{"compound": "glassy Te₀.₆₉Se₀.₂₄Si₀.₀₇", "method": "ML-r2SCAN+rVV10", "remark": "a learned potential made the glass", "modulus of elasticity [GPa]": 17.3}
{"compound": "glassy InZnGaOx (In:Zn:Ga = 43:30:27)", "method": "ML-r2SCAN+rVV10", "remark": "a learned potential made the glass", "modulus of elasticity [GPa]": 104}
{"compound": "amorphous Ta46W23B14Li17", "method": "ML-r2SCAN meta-GGA", "remark": "a learned potential made the glass; the modulus is about 15% above a fully relaxed glass's", "modulus of elasticity [GPa]": 149}
{"compound": "amorphous Si46Ta34Ti20 oxynitride with 50% N", "method": "ML-r2SCAN+rVV10", "remark": "a learned potential made the glass", "modulus of elasticity [GPa]": 139}
{"compound": "glassy silicon magnesium yttrium boron oxynitride (Si₀.₆Mg₀.₂₁Y₀.₁₃B₀.₀₆O₁.₀₅₁N₀.₄₂₉)", "method": "ML-r2SCAN+rVV10", "remark": "a learned potential made the glass", "modulus of elasticity [GPa]": 116}
{"compound": "glassy SiCNH (atomic ratio Si:C:N:H = 42:38:11:9, ρ = 2.690 g/cm³)", "method": "ML-r2SCAN+rVV10", "remark": "a learned potential made the glass", "modulus of elasticity [GPa]": 254}
{"compound": "glassy Si₀.₅₄Na₀.₄₆O₁.₃₁", "method": "ML-r2SCAN+rVV10", "remark": "a learned potential made the glass", "modulus of elasticity [GPa]": 49.8}
{"compound": "amorphous N89Ta11 oxynitride with 8% N", "method": "ML-r2SCAN+rVV10", "remark": "a learned potential made the glass", "modulus of elasticity [GPa]": 41.9}
{"compound": "glassy BH (atomic ratio B:H = 78:22, ρ = 2.140 g/cm³)", "method": "ML-r2SCAN+rVV10", "remark": "a learned potential made the glass", "modulus of elasticity [GPa]": 275}
{"compound": "amorphous Si74Y26 oxynitride with 12% N", "method": "ML-r2SCAN+rVV10", "remark": "a learned potential made the glass", "modulus of elasticity [GPa]": 92}
{"compound": "glassy La₀.₆P₀.₄O₁.₉", "method": "ML-r2SCAN+rVV10", "remark": "a learned potential made the glass", "modulus of elasticity [GPa]": 67}
{"compound": "glassy Hf₀.₆Si₀.₂₃W₀.₁₇O₂.₁₇", "method": "ML-r2SCAN+rVV10", "remark": "a learned potential made the glass", "modulus of elasticity [GPa]": 88}
{"compound": "glassy aluminum scandium oxynitride (Al₀.₇₆Sc₀.₂₄O₀.₉₈₂N₀.₃₄₅)", "method": "ML-r2SCAN+rVV10", "remark": "a learned potential made the glass", "modulus of elasticity [GPa]": 163}
{"compound": "melt-quenched amorphous W-Cu (30 at.% Cu, balance W)", "method": "ML-r2SCAN meta-GGA", "remark": "a learned potential made the glass; the modulus is about 15% above a fully relaxed glass's", "modulus of elasticity [GPa]": 187}
{"compound": "glassy Ta₀.₆₆H₀.₁₈Mo₀.₁₆ (ρ = 2.427 g/cm³)", "method": "ML-r2SCAN+rVV10", "remark": "a learned potential made the glass", "modulus of elasticity [GPa]": 184}
{"compound": "amorphous Zr66Pd34 oxide", "method": "ML-r2SCAN+rVV10", "remark": "a learned potential made the glass", "modulus of elasticity [GPa]": 115}
{"compound": "amorphous Si9Te82Sb9", "method": "ML-r2SCAN+rVV10", "remark": "a learned potential made the glass", "modulus of elasticity [GPa]": 18.9}
{"compound": "amorphous Zn62Ge32Se6 oxide", "method": "ML-r2SCAN+rVV10", "remark": "a learned potential made the glass", "modulus of elasticity [GPa]": 79}
{"compound": "amorphous Sb41As2Te35Se22", "method": "ML-r2SCAN+rVV10", "remark": "a learned potential made the glass", "modulus of elasticity [GPa]": 20.6}
{"compound": "melt-quenched amorphous Mo₀.₅Co₀.₃₄P₀.₁₆", "method": "ML-r2SCAN meta-GGA", "remark": "a learned potential made the glass; the modulus is about 15% above a fully relaxed glass's", "modulus of elasticity [GPa]": 187}
{"compound": "amorphous Fe56Hf44 oxynitride with 30% N", "method": "ML-r2SCAN+rVV10", "remark": "a learned potential made the glass", "modulus of elasticity [GPa]": 132}
{"compound": "melt-quenched amorphous Co₀.₄₃Zr₀.₂₄Si₀.₂B₀.₁₃", "method": "ML-r2SCAN meta-GGA", "remark": "a learned potential made the glass; the modulus is about 15% above a fully relaxed glass's", "modulus of elasticity [GPa]": 163}
{"compound": "amorphous Al42Hf30Zr28 oxide", "method": "ML-r2SCAN+rVV10", "remark": "a learned potential made the glass", "modulus of elasticity [GPa]": 148}
{"compound": "glassy ZnMgOx (Zn:Mg = 85:15)", "method": "ML-r2SCAN+rVV10", "remark": "a learned potential made the glass", "modulus of elasticity [GPa]": 91}
{"compound": "glassy silicon boron calcium oxynitride (Si₀.₇₂B₀.₂₂Ca₀.₀₆O₁.₅₆₉N₀.₁₇₄)", "method": "ML-r2SCAN+rVV10", "remark": "a learned potential made the glass", "modulus of elasticity [GPa]": 65}
{"compound": "amorphous Nb75Cu25 oxynitride with 34% N", "method": "ML-r2SCAN+rVV10", "remark": "a learned potential made the glass", "modulus of elasticity [GPa]": 104}
{"compound": "amorphous Al49Co41Y10 oxynitride with 30% N", "method": "ML-r2SCAN+rVV10", "remark": "a learned potential made the glass", "modulus of elasticity [GPa]": 138}
{"compound": "glassy Se₀.₇Te₀.₂₆Ge₀.₀₄", "method": "ML-r2SCAN+rVV10", "remark": "a learned potential made the glass", "modulus of elasticity [GPa]": 14.4}
{"compound": "amorphous Sn63Ti16In13Zn8 oxide", "method": "ML-r2SCAN+rVV10", "remark": "a learned potential made the glass", "modulus of elasticity [GPa]": 124}
{"compound": "glassy Zr₀.₆₁Al₀.₂₆Nb₀.₁₃O₁.₉₄", "method": "ML-r2SCAN+rVV10", "remark": "a learned potential made the glass", "modulus of elasticity [GPa]": 136}
{"compound": "glassy Ba₀.₃Zr₀.₂₈Si₀.₂₂La₀.₂O₁.₆", "method": "ML-r2SCAN+rVV10", "remark": "a learned potential made the glass", "modulus of elasticity [GPa]": 68}
{"compound": "glassy Si₀.₅₆Se₀.₄₄", "method": "ML-r2SCAN+rVV10", "remark": "a learned potential made the glass", "modulus of elasticity [GPa]": 37.5}